Task: estimate the ML-r²SCAN+rVV10 with HSE06 band edges result for the point defect H_{i} in ordered Mg0.25Cd0.5Zn0.25Te (space group I-4, No. 82) (under the most favorable growth conditions for the defect) (remark: further charges may be stable).
Answer: formation energy with Fermi level at valence band top (charge +1) 1.02 eV

Q: What does ML-r²SCAN with HSE06 band edges give for the point defect V_{S} in YAl2S4 (space group P4/nnc, No. 126) (under the most favorable growth conditions for the defect) (remark: further charges may be stable)?
A: The formation energy with Fermi level at valence band top (charge +1) is 0.95 eV.

Q: What does ML-r²SCAN with HSE06 band edges give for interstitial H in CaF2 (space group Fm-3m) (in the growth that favours it most) (remark: further charges may be stable)?
A: The formation energy with Fermi level at valence band top (charge +1) is -2.91 eV.

Q: What does ML-r²SCAN+rVV10 with HSE06 band edges give for the point defect Ba_{K} in KScW2O8 (space group P-3m1, No. 164) (under the most favorable growth conditions for the defect) (remark: further charges may be stable)?
A: The formation energy with Fermi level at valence band top (charge +1) is -3.48 eV.

Task: estimate the ML-r²SCAN with HSE06 band edges result for the point defect Ga_{Cu} in CuBe2AlS4 (space group Pmn2_1, No. 31) (under the most favorable growth conditions for the defect) (remark: further charges may be stable).
Answer: formation energy with Fermi level at valence band top (charge +1) 0.58 eV

Q: What does ML-r²SCAN+rVV10 with HSE06 band edges give for the point defect Co_{Mg} in ordered Mg0.25Cd0.75Te (space group I-42m, No. 121) (under the most favorable growth conditions for the defect) (remark: further charges may be stable)?
A: The formation energy with Fermi level at valence band top (charge +1) is 0.49 eV.

Task: estimate the ML-r²SCAN with HSE06 band edges result for interstitial H in Zn2CdGeSe4 (space group I-42m) (in the growth that favours it most) (remark: further charges may be stable).
Answer: formation energy with Fermi level at valence band top (charge +1) 1.04 eV

Task: estimate the ML-r²SCAN+rVV10 with HSE06 band edges result for the point defect V_{Se} in Ag2CdGeSe3S (space group Cm, No. 8) (under the most favorable growth conditions for the defect) (remark: further charges may be stable).
Answer: formation energy with Fermi level at valence band top (charge +1) 1.66 eV

Task: estimate the ML-r²SCAN with HSE06 band edges result for the point defect Sn_{In} in ordered In0.25Ga1.75S3 (space group P-1, No. 2) (under the most favorable growth conditions for the defect) (remark: further charges may be stable).
Answer: formation energy with Fermi level at valence band top (charge +1) -1.10 eV

Q: What does ML-r²SCAN with HSE06 band edges give for the point defect H_{i} in BaMgTe2O7 (space group Ama2, No. 40) (under the most favorable growth conditions for the defect) (remark: further charges may be stable)?
A: The formation energy with Fermi level at valence band top (charge +1) is -1.59 eV.

Task: estimate the ML-r²SCAN+rVV10 with HSE06 band edges result for the point defect Pm_{Cd} in ordered CdTe0.2S0.8 (space group I-4m2, No. 119) (under the most favorable growth conditions for the defect) (remark: further charges may be stable).
Answer: formation energy with Fermi level at valence band top (charge +1) 0.11 eV

Q: What does ML-r²SCAN with HSE06 band edges give for the point defect S_{i} in Ge2Sb2S7 (space group Fdd2, No. 43) (under the most favorable growth conditions for the defect) (remark: further charges may be stable)?
A: The formation energy with Fermi level at valence band top (charge +1) is 0.35 eV.